Estimated by a model fitted to DFT

ML-predicted r2SCAN+rVV10 predicts that a Nb$_5$Te$_4$(100) [I4/m]/HfO$_2$(100) [Pca2$_1$] stack (remark: this method failed a lab check: work of separation) has a W$_{sep}$ of 0.6 J m-2.

ML-predicted r2SCAN+rVV10 predicts that a CdS(10$\bar{1}$0) [P6$_3$mc]/MnTe(10$\bar{1}$2) [P6$_3$/mmc] stack has a W$_{sep}$ of 0.7 J m-2.